| Compound | Theory | Remark | Work of interfacial separation per unit area [J m-2] |
|---|---|---|---|
| AgMg(110) on LiYF4(101) (scheelite structure) | ML-r2SCAN+rVV10 | this method failed a lab check | 0.55 |
| V(110)/MoSi-terminated Mo₃Si(001) | ML-r2SCAN+rVV10 | this method failed a lab check | 4.87 |
| Al(001)/NiSi(011) | ML-r2SCAN+rVV10 | this method failed a lab check | 2.36 |
| Pb(111)/Mo-terminated Mo₃Si(001) | ML-r2SCAN+rVV10 | this method failed a lab check | 2.02 |